Estimates for ideal, clean interfaces

Cu₂SnTe₃(010) [Imm2] covered by iridium monosilicide (101) [Pnma]; ML-predicted r2SCAN+rVV10; work of interfacial separation 1.2 J/m²
nickel germanide (001) [Pnma] covered by iridium oxide (101) [P4₂/mnm]; ML-predicted r2SCAN+rVV10; work of interfacial separation 2.1 J/m²
gold(111) [Fm3̄m] covered by vanadium dihydride (111) [Fm3̄m]; ML-predicted r2SCAN+rVV10; work of interfacial separation 2.2 J/m²
barium peroxide (001) [I4/mmm] covered by CuAu(101) [P4/mmm]; ML-predicted r2SCAN+rVV10 (remark: this method failed a lab check: work of separation); work of interfacial separation 0.8 J/m²
InGa₃N₄(010) [Cm] [wurtzite (11-20)] covered by titanium dioxide (112) [I4₁/amd]; ML-predicted r2SCAN+rVV10; work of interfacial separation 2 J/m²
barium metaplumbate (001) [Imma] covered by zirconium(0001) [P6₃/mmc]; ML-predicted r2SCAN+rVV10 (remark: this method failed a lab check: work of separation); work of interfacial separation 5.7 J/m²
BaPdS₂(110) [Cmcm] covered by ruthenium diarsenide (001) [Pnnm]; ML-predicted r2SCAN+rVV10; work of interfacial separation 1.2 J/m²
silicon diselenide (010) [Ibam] covered by sodium(100) [Im3̄m]; ML-predicted r2SCAN+rVV10 (remark: this method failed a lab check: work of separation); work of interfacial separation 1.3 J/m²
sodium peroxide (101̄0) [P6̄2m] covered by boron phosphide (110) [F4̄3m]; ML-predicted r2SCAN+rVV10; work of interfacial separation 1.3 J/m²
dimolybdenum nitride (100) [I4₁/amd] covered by Ti₃AlC(100) [Pm3̄m]; ML-predicted r2SCAN+rVV10; work of interfacial separation 5.3 J/m²
cobalt disilicide (111) [Fm3̄m] covered by ruthenium(0001) [P6₃/mmc]; ML-predicted r2SCAN+rVV10; work of interfacial separation 4.5 J/m²
HfGeTe₄(010) [Cmc2₁] covered by silica(110) [I4̄2d]; ML-predicted r2SCAN+rVV10; work of interfacial separation 0.3 J/m²